## scandium cobalt sulfide (Sc$_{2}$Co$_{2}$S) [#127], (201) surface
ML-r2SCAN results
NH$_{3}$ adsorption energy (r2SCAN): -1.08 eV

## scandium cobalt tin carbide (Sc$_{2}$Co$_{2}$SnC) [#71], (001) surface
ML-RPBE results
E$_{ad}$ of H using RPBE: -0.46 eV

## (11$\bar{2}$0) intermetallic Hf$_{6}$ReV$_{5}$ surface [#164]
an ML model of the study of adsorption in HSE06+D4 (starting from r2SCAN's structures) results
OH adsorption energy (HSE06+D4): -2.62 eV

## (10$\bar{1}$1) intermetallic Mg$_{3}$MnRu$_{8}$ surface [#160]
ML-RPBE results
E$_{ad}$ of O using RPBE: -0.89 eV